# Output of a DFT surrogate

Formula, Symmetry, System, Theory, Remark, Result
cubic W, "Pm-3n, No. 223", dilute-limit As incorporation, ML-DFT-r2SCAN, -, solution energy relative to the elemental solute 1.48 eV
monolayer MoSe2 on CuZn(110), -, -, ML-r²SCAN+rVV10 with HSE06 band edges, this method failed a lab check, electron injection barrier 0.58 eV
yavapaiite-type SrGe(PO4)2, "C2/m, No. 12", temperature: 300 K, ML-DFT-r2SCAN, -, isotope-pure lattice thermal conductivity (LTC) 3.5 W/(m·K)
tetragonal YVO4, "I4_1/a, No. 88", substitutional Ga on the Y site, ML-DD-RSH-CAM, further charges may be stable, (+1/0) defect level above the top of the valence band 1.27 eV
(110) tetragonal DyCoSn4 surface, "I-4, No. 82", -, ML-DFT-r2SCAN, -, *CH3 adsorption energy ΔE from r2SCAN 0.37 eV
"HfBaAlOxNy glass (Hf:Ba:Al = 79:15:6, O:N = 73:27)", -, -, ML-r²SCAN+rVV10, a learned potential made the glass, density 8.58 g/cm^3
rhombohedral Te, "R-3m, No. 166", dilute-limit Au incorporation, ML-r²SCAN+rVV10, -, solution energy relative to the elemental solute -0.02 eV
YTm3Te6, P21/m, Te vacancy, ML-DD-RSH-CAM, further charges may be stable; 4f levels left out, (+1/0) defect level above the top of the valence band 0.78 eV
CuNiBi4As4Ru6, P4/mmm, -, ML-DFT-r2SCAN, -, B0 126 GPa
tetragonal LuFeCoGePb, "I4/mmm, No. 139", -, ML-DFT-r2SCAN, -, bare plasma frequency ωpl 2.59 eV
β-Al0.25In0.5Ga1.25O3/β-Al1.25Ga0.75O3 on β-AlIn0.25Ga0.75O3(−201), -, -, an ML model of a dielectric-dependent hybrid + SOC, this method failed a lab check, valence-band edge of the first layer above that of the second layer 0.68 eV
"InxAl1−xP (x = 0.75)/Al0.375Ga0.625As0.5P0.5 heterojunction, coherently strained to (001)-oriented GaAs", -, -, ML-HSE06 + SOC, this method failed a lab check, valence-band edge of the first layer above that of the second layer -0.15 eV